| formula | method | remark | result |
|---|---|---|---|
| InGaAs (31.25% In)–InAs heterointerface, pseudomorphic on GaAs₀.₃₇₅Sb₀.₆₂₅(001) | ML-HSE06 + SOC | this method failed a lab check | band offset CBM(InAs) − CBM(In₀.₃₁₂₅Ga₀.₆₈₇₅As) -0.17 eV |
| In₀.₆₈₇₅Al₀.₁₈₇₅Ga₀.₁₂₅As–InGaP (18.75% In) heterointerface, pseudomorphic on GaAs(001) | ML-HSE06 + SOC | this method failed a lab check | band offset CBM(In₀.₁₈₇₅Ga₀.₈₁₂₅P) − CBM(In₀.₆₈₇₅Al₀.₁₈₇₅Ga₀.₁₂₅As) 0.51 eV |
| In0.3125Ga0.6875P/AlAs0.6875P0.3125 on GaAs(001) | ML-HSE06 + SOC | this method failed a lab check | band offset CBM(AlAs₀.₆₈₇₅P₀.₃₁₂₅) − CBM(In₀.₃₁₂₅Ga₀.₆₈₇₅P) -0.28 eV |
| Hg₀.₅₆₂₅Mg₀.₄₃₇₅S₀.₅₆₂₅Te₀.₄₃₇₅–HgZnSe (50% Hg) heterointerface, pseudomorphic on Hg₀.₂₅Cd₀.₇₅S(001) | ML-HSE06 + SOC | this method failed a lab check | band offset CBM(Hg₀.₅Zn₀.₅Se) − CBM(Hg₀.₅₆₂₅Mg₀.₄₃₇₅S₀.₅₆₂₅Te₀.₄₃₇₅) -0.35 eV |
| InAsSb (12.5% Sb)–InGaAs (68.75% In) heterointerface, pseudomorphic on In₀.₈₁₂₅Al₀.₁₈₇₅As(001) | ML-HSE06 + SOC | this method failed a lab check | band offset CBM(In₀.₆₈₇₅Ga₀.₃₁₂₅As) − CBM(InAs₀.₈₇₅Sb₀.₁₂₅) 0.02 eV |
| InAlSb (75% In)–GaSb heterointerface, pseudomorphic on AlAs₀.₄₃₇₅Sb₀.₅₆₂₅(110) | ML-HSE06 + SOC | this method failed a lab check | band offset CBM(GaSb) − CBM(In₀.₇₅Al₀.₂₅Sb) 0.25 eV |
| InGaAs (43.75% In)–In₀.₈₁₂₅Al₀.₀₆₂₅Ga₀.₁₂₅As heterointerface, pseudomorphic on GaSb(110) | ML-HSE06 + SOC | this method failed a lab check | band offset CBM(In₀.₈₁₂₅Al₀.₀₆₂₅Ga₀.₁₂₅As) − CBM(In₀.₄₃₇₅Ga₀.₅₆₂₅As) 0.12 eV |
| In₀.₂₅Al₀.₁₂₅Ga₀.₆₂₅As–AlAs heterointerface, pseudomorphic on In₀.₇₅Al₀.₂₅As(001) | ML-HSE06 + SOC | this method failed a lab check | band offset CBM(AlAs) − CBM(In₀.₂₅Al₀.₁₂₅Ga₀.₆₂₅As) 0.47 eV |
| SiGe (93.75% Ge)–AlGaAs (68.75% Al) heterointerface, pseudomorphic on GaAs(001) | ML-HSE06 + SOC | this method failed a lab check | band offset CBM(Al₀.₆₈₇₅Ga₀.₃₁₂₅As) − CBM(Si₀.₀₆₂₅Ge₀.₉₃₇₅) 0.16 eV |
| AlGaSb (43.75% Al)–GaAsSb (81.25% Sb) heterointerface, pseudomorphic on GaSb(001) | ML-HSE06 + SOC | this method failed a lab check | band offset CBM(GaAs₀.₁₈₇₅Sb₀.₈₁₂₅) − CBM(Al₀.₄₃₇₅Ga₀.₅₆₂₅Sb) -0.59 eV |
| InGaAs (75% In)–In₀.₁₂₅Ga₀.₈₇₅As₀.₁₈₇₅Sb₀.₈₁₂₅ heterointerface, pseudomorphic on InP(001) | ML-HSE06 + SOC | this method failed a lab check | band offset CBM(In₀.₁₂₅Ga₀.₈₇₅As₀.₁₈₇₅Sb₀.₈₁₂₅) − CBM(In₀.₇₅Ga₀.₂₅As) 0.74 eV |
| GaAs0.9375Sb0.0625/In0.1875Al0.25Ga0.5625As0.5P0.5 on InAs(001) | ML-HSE06 + SOC | this method failed a lab check | band offset CBM(In₀.₁₈₇₅Al₀.₂₅Ga₀.₅₆₂₅As₀.₅P₀.₅) − CBM(GaAs₀.₉₃₇₅Sb₀.₀₆₂₅) 0.44 eV |
| ZnCdSe (87.5% Zn)–AlAs heterointerface, pseudomorphic on GaAs(001) | ML-HSE06 + SOC | this method failed a lab check | band offset CBM(AlAs) − CBM(Zn₀.₈₇₅Cd₀.₁₂₅Se) 0.27 eV |
| In₀.₂₅Ga₀.₇₅As₀.₂₅Sb₀.₇₅–InAlSb (6.25% In) heterointerface, pseudomorphic on InAs(001) | ML-HSE06 + SOC | this method failed a lab check | band offset CBM(In₀.₀₆₂₅Al₀.₉₃₇₅Sb) − CBM(In₀.₂₅Ga₀.₇₅As₀.₂₅Sb₀.₇₅) 0.74 eV |
| InAlP (37.5% In)–In₀.₆₈₇₅Ga₀.₃₁₂₅As₀.₅P₀.₅ heterointerface, pseudomorphic on GaAs₀.₄₃₇₅P₀.₅₆₂₅(001) | ML-HSE06 + SOC | this method failed a lab check | band offset CBM(In₀.₆₈₇₅Ga₀.₃₁₂₅As₀.₅P₀.₅) − CBM(In₀.₃₇₅Al₀.₆₂₅P) -0.19 eV |
| InGaAs (37.5% In)–Al₀.₆₂₅Ga₀.₃₇₅As₀.₅₆₂₅Sb₀.₄₃₇₅ heterointerface, pseudomorphic on InP(001) | ML-HSE06 + SOC | this method failed a lab check | band offset CBM(Al₀.₆₂₅Ga₀.₃₇₅As₀.₅₆₂₅Sb₀.₄₃₇₅) − CBM(In₀.₃₇₅Ga₀.₆₂₅As) 0.98 eV |
| InGaP (68.75% In)–GaP heterointerface, pseudomorphic on Al₀.₁₈₇₅Ga₀.₈₁₂₅As(110) | ML-HSE06 + SOC | this method failed a lab check | band offset CBM(GaP) − CBM(In₀.₆₈₇₅Ga₀.₃₁₂₅P) 0.11 eV |
| SiGe (25% Ge)–SiGe (9.375% Ge) heterointerface, pseudomorphic on Si₀.₈₁₂₅Ge₀.₁₈₇₅(110) | ML-HSE06 + SOC | this method failed a lab check | band offset CBM(Si₀.₉₀₆₂₅Ge₀.₀₉₃₇₅) − CBM(Si₀.₇₅Ge₀.₂₅) -0.07 eV |
| InGaAs (31.25% In)–Al₀.₅Ga₀.₅As₀.₃₇₅Sb₀.₆₂₅ heterointerface, pseudomorphic on In₀.₇₅Al₀.₂₅As(001) | ML-HSE06 + SOC | this method failed a lab check | band offset CBM(Al₀.₅Ga₀.₅As₀.₃₇₅Sb₀.₆₂₅) − CBM(In₀.₃₁₂₅Ga₀.₆₈₇₅As) 1.00 eV |
| InGaP (50% In)–AlGaAs (56.25% Al) heterointerface, pseudomorphic on GaAs₀.₇₅P₀.₂₅(001) | ML-HSE06 + SOC | this method failed a lab check | band offset CBM(Al₀.₅₆₂₅Ga₀.₄₃₇₅As) − CBM(In₀.₅Ga₀.₅P) 0.09 eV |
| InGaAs (6.25% In)–GaAsP (93.75% P) heterointerface, pseudomorphic on GaP(001) | ML-HSE06 + SOC | this method failed a lab check | band offset CBM(GaAs₀.₀₆₂₅P₀.₉₃₇₅) − CBM(In₀.₀₆₂₅Ga₀.₉₃₇₅As) 0.17 eV |
| SiGe (21.875% Ge)–SiGe (50% Ge) heterointerface, pseudomorphic on Ge(110) | ML-HSE06 + SOC | this method failed a lab check | band offset CBM(Si₀.₅Ge₀.₅) − CBM(Si₀.₇₈₁₂₅Ge₀.₂₁₈₇₅) 0.19 eV |
| In0.3125Ga0.6875As0.375Sb0.625/InAs on InP(001) | ML-HSE06 + SOC | this method failed a lab check | band offset CBM(InAs) − CBM(In₀.₃₁₂₅Ga₀.₆₈₇₅As₀.₃₇₅Sb₀.₆₂₅) -0.58 eV |
| Zn0.5625Cd0.4375Se/In0.4375Ga0.5625As0.125P0.875 on GaAs(110) | ML-HSE06 + SOC | this method failed a lab check | band offset CBM(In₀.₄₃₇₅Ga₀.₅₆₂₅As₀.₁₂₅P₀.₈₇₅) − CBM(Zn₀.₅₆₂₅Cd₀.₄₃₇₅Se) 0.35 eV |
| In₀.₁₂₅Ga₀.₈₇₅As₀.₂₅Sb₀.₇₅–AlGaSb (87.5% Al) heterointerface, pseudomorphic on InP(001) | ML-HSE06 + SOC | this method failed a lab check | band offset CBM(Al₀.₈₇₅Ga₀.₁₂₅Sb) − CBM(In₀.₁₂₅Ga₀.₈₇₅As₀.₂₅Sb₀.₇₅) 0.25 eV |
| InAlAs (18.75% In)–In₀.₆₈₇₅Al₀.₃₁₂₅As₀.₇₅Sb₀.₂₅ heterointerface, pseudomorphic on Hg₀.₁₈₇₅Cd₀.₈₁₂₅Se(110) | ML-HSE06 + SOC | this method failed a lab check | band offset CBM(In₀.₆₈₇₅Al₀.₃₁₂₅As₀.₇₅Sb₀.₂₅) − CBM(In₀.₁₈₇₅Al₀.₈₁₂₅As) -0.34 eV |
| Zn₀.₇₅Cd₀.₂₅S₀.₇₅Te₀.₂₅–GaAs heterointerface, pseudomorphic on AlAs₀.₉₃₇₅P₀.₀₆₂₅(001) | ML-HSE06 + SOC | this method failed a lab check | band offset CBM(GaAs) − CBM(Zn₀.₇₅Cd₀.₂₅S₀.₇₅Te₀.₂₅) 0.04 eV |
| InGaAs (87.5% In)–Hg₀.₄₃₇₅Zn₀.₅₆₂₅S₀.₈₇₅Se₀.₀₆₂₅Te₀.₀₆₂₅ heterointerface, pseudomorphic on Si₀.₅Ge₀.₅(110) | ML-HSE06 + SOC | this method failed a lab check | band offset CBM(Hg₀.₄₃₇₅Zn₀.₅₆₂₅S₀.₈₇₅Se₀.₀₆₂₅Te₀.₀₆₂₅) − CBM(In₀.₈₇₅Ga₀.₁₂₅As) -0.05 eV |
| InAsP (87.5% P)–AlSb heterointerface, pseudomorphic on InAs₀.₅P₀.₅(001) | ML-HSE06 + SOC | this method failed a lab check | band offset CBM(AlSb) − CBM(InAs₀.₁₂₅P₀.₈₇₅) 0.82 eV |
| SiSn (12.5% Sn)–Zn₀.₇₅Mg₀.₂₅S₀.₅₆₂₅Se₀.₄₃₇₅ heterointerface, pseudomorphic on Ge(110) | ML-HSE06 + SOC | this method failed a lab check | band offset CBM(Zn₀.₇₅Mg₀.₂₅S₀.₅₆₂₅Se₀.₄₃₇₅) − CBM(Si₀.₈₇₅Sn₀.₁₂₅) 0.29 eV |
| GaSb–In₀.₉₃₇₅Al₀.₀₆₂₅As₀.₈₇₅Sb₀.₁₂₅ heterointerface, pseudomorphic on InAs(001) | ML-HSE06 + SOC | this method failed a lab check | band offset CBM(In₀.₉₃₇₅Al₀.₀₆₂₅As₀.₈₇₅Sb₀.₁₂₅) − CBM(GaSb) -0.83 eV |
| In0.75Ga0.25As/In0.125Al0.875As0.6875Sb0.3125 on GaSb(001) | ML-HSE06 + SOC | this method failed a lab check | band offset CBM(In₀.₁₂₅Al₀.₈₇₅As₀.₆₈₇₅Sb₀.₃₁₂₅) − CBM(In₀.₇₅Ga₀.₂₅As) 1.05 eV |